Estimates for ideal, clean interfaces

Formula, Theory, Work of separation [J/m²]
α-Al(111) on an orthorhombic CoGe2(111) substrate, ML-r2SCAN+rVV10, 1.9